Rough figures, taken from calculations and perturbed at random.

Modelling In_Si at the a-Ti0.50(Si,Ge)0.50/Si0.5Ge0.5 interface (wide sample 7, layer 4, site 1, nearest neighbors: 2 Ge, 2 Si) with approximate r²SCAN (VASP, relaxed, force limit: 0.01, spin orbit: False), one finds that the change in electron barrier height (ΔΦ_B,n) is about 0.39 eV.
System: In_Sn–N_O in romarchite (tin(II) oxide); functional: approximate r2SCAN; complex binding energy for (In_Sn–N_O)^2- from In_Sn^- + N_O^- (positive means attraction): about -0.62 eV.
Result for the Ru (10-11) grain boundary with O segregated to interstitial sites 2 and 3, approximate r2SCAN level, GB segregation energy E_seg per defect: -2.01 eV.
For a system consisting of the LaN(100) [Fm-3m]/LaOF(001) [P4/nmm] heterointerface, the approximate r²SCAN+rVV10 with HSE06 band edges VBM of the film relative to the substrate is 4.58 eV.
With the approximate HSE06 + spin-orbit coupling functional, the VBM of the first layer relative to the second layer for the Si–Si1−xGex (x = 0.125) heterointerface, strained to Si0.25Ge0.75 (001) works out to -0.27 eV.
For a system consisting of C_O–N_O in alpha-aluminum(III) oxide (No. 167), the approximate HSE06 acceptor ionization energy (0/-) is about 4.7 eV.
For the Cl interstitial at the interface between the Si layer and the underlying Si0.75Ge0.25(001) (impurity sheet density 1.66×10¹⁴ cm⁻²) (remark: the alloy is an ordered stand-in), the partition energy ΔE (in Si − in Si0.75Ge0.25) at the approximate HSE06 level of theory is about 0.08 eV.
We consider B_Si–In_Si in diamond cubic elemental silicon (No. 227), for which the approximate r2SCAN minimum computed energy of the pair at 5.45 Å relative to the pair at its shortest separation (total charge -2) is about -0.03 eV.
